Estimates, from a fitted model

# ML-estimated bandgap [electron volts]; ML-estimated shear modulus [gigapascals]; ML-estimated bulk modulus [GPa]; ML-estimated formation energy [eV/atom]
LiCdN: 1.02, 62, 100, -0.21
Cs₃Bi₁.₃₆Sb₀.₆₄Br₉ (space group P3̄m1, No. 164): 2.45, 7.3, 13, -1.33
SrFeSO (space group Pnma, No. 62): 1.44, 32.0, 70, -1.94
Cs₀.₀₄Rb₀.₉₆TaGe₃O₉: 4.58, 38.0, 69, -2.26
Ca₂FeVO₆: 1.66, 64, 140, -2.74
CsV₂I₃O₁₃: 2.27, 18.9, 30, -1.25
Cs₂Zn₃Te₄: 2.71, 12.1, 22, -0.86
Tl₆Ag₂S₆Ge: 1.59, 8.7, 24, -0.34
Si₄P₃.₉₆B₀.₀₄Ru: 1.89, 83, 120, -0.45
GaHCl₄: 6.35, 4.70, 8, -1.14
CsS₂.₉₇Se₀.₀₃YbZn: 2.66, 17.5, 33, -1.71
In3NF3: 1.93, 31.2, 59, -1.64
Sr₇Ge₃H₄N₈: 2.39, 33.5, 63, -0.76
Cl₅Nb₀.₆Ta₀.₄: 2.76, 7.8, 11, -1.43
CsLu7O11: 5.15, 67, 130, -3.71
CeAs₂P₂O₇: 2.80, 25.1, 44, -2.37
CsCu₃S₂: 1.62, 17.5, 37, -0.62
Cu₂Si₂O₇: 2.80, 32.2, 50, -2.00
Ag₃SCl₀.₃₁I₀.₆₉ (space group Pm3̄m, No. 221): 1.04, 10.9, 46, -0.22
AgMg2InTe4: 1.69, 13.3, 37, -0.64
Na₃AsNb₂Se₁₁: 1.52, 11.7, 23, -0.72
TlSb₀.₈W₀.₂O₃: 3.10, 22.3, 45, -1.48
CdAs₀.₇P₀.₃ (space group Pbca, No. 61): 0.71, 26.9, 59, -0.15
Cs₀.₁K₀.₉CuSnSe₃: 1.22, 12.7, 25, -0.69